Estimates for ideal, clean interfaces

formula & functional & remark & work of separation [J/m²] \\
\hline
Fd-3m TiW(110) [bcc (110)] on I-42d ZnSiAs2(110) & ML-r2SCAN+rVV10 & this method failed a lab check: work of separation & 2.9 \\
P6$_{3}$/mmc BN(0001) on top of Pnma SrZnO$_{2}$(100) & ML-r2SCAN+rVV10 & - & 0.31 \\
Pm-3m AuZn(111) on P63mc CdSe(0001)B & ML-r2SCAN+rVV10 & this method failed a lab check: work of separation & 1.33 \\
P6/mmm YSi$_{2}$(10$\bar{1}$1) on top of P6$_{3}$/mmc Cd(10$\bar{1}$0) & ML-r2SCAN+rVV10 & - & 1.19 \\
P4/mmm TiAl(101) on top of R$\bar{3}$c NaNO$_{3}$(0001) & ML-r2SCAN+rVV10 & this method failed a lab check: work of separation & 3.03 \\
Fm$\bar{3}$m AgCl(110) on top of R3m MoS$_{2}$(0001) & ML-r2SCAN+rVV10 & - & 0.44 \\
Ni(111) on B-ended MoB2(0001) (rhombohedral MoB2 structure) & ML-r2SCAN+rVV10 & this method has passed no lab check, and failed one on pairs that react & 4.54 \\
P4$_{2}$/mnm IrO$_{2}$(110) on top of Im$\bar{3}$m Cs(100) & ML-r2SCAN+rVV10 & - & 1.94 \\
P6/mmm BaAg$_{5}$(11$\bar{2}$1) on top of Pm$\bar{3}$m LaZn(110) & ML-r2SCAN+rVV10 & - & 1.66 \\
P6$_{3}$/mmc YSF(0001) on top of I4/mmm Bi$_{2}$O$_{2}$Te(101) & ML-r2SCAN+rVV10 & - & 0.79 \\
Pbcn FeAl$_{3}$Si$_{2}$(001) on top of Fm$\bar{3}$m NbN(100) & ML-r2SCAN+rVV10 & - & 2.47 \\
Pd(001) on ZnGa2O4(001) (spinel structure) & ML-r2SCAN+rVV10 & this method failed a lab check: a work of adhesion's change between two substrates & 1.45 \\
Fd$\bar{3}$m NdMg$_{2}$(111) on top of Fd$\bar{3}$m TiW(100) [bcc (100)] & ML-r2SCAN+rVV10 & - & 2.63 \\
Cmcm NbB(111) on top of R$\bar{3}$m Sr$_{3}$V$_{2}$O$_{8}$(01$\bar{1}$2) & ML-r2SCAN+rVV10 & this method failed a lab check: work of separation & 1.36 \\
Immm RbO(011) on F-43m BeSe(110) & ML-r2SCAN+rVV10 & - & 0.31 \\
C2/m Hf$_{2}$Te(001) on top of P4/mmm Ba$_{2}$Nb$_{5}$O$_{9}$(001) & ML-r2SCAN+rVV10 & - & 1.11 \\
P6/mmm HfB$_{2}$(10$\bar{1}$1) on top of R$\bar{3}$m RbNdSe$_{2}$(10$\bar{1}$4) & ML-r2SCAN+rVV10 & this method failed a lab check: work of separation & 1.17 \\
Zn(0001) on top of MoC(10$\bar{1}$1) & ML-r2SCAN+rVV10 & this method has passed no lab check, and failed one on pairs that react & 2.48 \\
P6$_{3}$/mmc Ti$_{3}$SiC$_{2}$(0001) on top of Pbcm TlF(100) & ML-r2SCAN+rVV10 & this method failed a lab check: work of separation & 1.3 \\
Pm$\bar{3}$m NbIr$_{3}$(100) on top of P6$_{3}$/mmc LaSeF(10$\bar{1}$0) & ML-r2SCAN+rVV10 & this method failed a lab check: work of separation & 0.94 \\
Pm$\bar{3}$m Ni$_{3}$Ge(111) on top of Fm$\bar{3}$m DyH$_{2}$(111) & ML-r2SCAN+rVV10 & - & 2.37 \\
Pm$\bar{3}$m HoRh(110) on top of R$\bar{3}$m Ba$_{3}$P$_{2}$O$_{8}$(0001) & ML-r2SCAN+rVV10 & this method failed a lab check: work of separation & 0.88 \\
I4/mmm Mn2Au(001) on I4/mcm Mo5Si3(100) & ML-r2SCAN+rVV10 & - & 4.33 \\
P6$_{3}$/mmc Be(10$\bar{1}$1) on top of Pm$\bar{3}$m NbRh$_{3}$(111) & ML-r2SCAN+rVV10 & - & 4.83 \\
Fm$\bar{3}$m NdS(100) on top of Cmcm NiB(010) & ML-r2SCAN+rVV10 & - & 1.96 \\
P2$_{1}$/m Nb$_{2}$Se$_{3}$(10$\bar{1}$) on top of I4$_{1}$md NbP(101) & ML-r2SCAN+rVV10 & - & 0.91 \\
Fe(110) on top of TiO2-ended SrTiO$_{3}$(001) & ML-r2SCAN+rVV10 & this method failed a lab check: a work of adhesion's change between two substrates & 1.95 \\
P6/mmm NbB2(10-11) on Fm-3m Na2Te(111) & ML-r2SCAN+rVV10 & this method failed a lab check: work of separation & 0.69 \\
Ibam V$_{6}$Si$_{5}$(110) on top of P6$_{3}$/mmc BN(0001) & ML-r2SCAN+rVV10 & this method failed a lab check: work of separation & 0.34 \\
R$\bar{3}$m Ba$_{3}$V$_{2}$O$_{8}$(0001) on top of R$\bar{3}$ ZnTiO$_{3}$(0001) & ML-r2SCAN+rVV10 & - & 1.17 \\
Pmmn CuTe(001) on top of P$\bar{6}$m2 NbN(10$\bar{1}$1) & ML-r2SCAN+rVV10 & - & 2.05 \\
Ga(010) on Ta2C(0001) (anti-CdI2 structure) & ML-r2SCAN+rVV10 & this method has passed no lab check, and failed one on pairs that react & 3.87 \\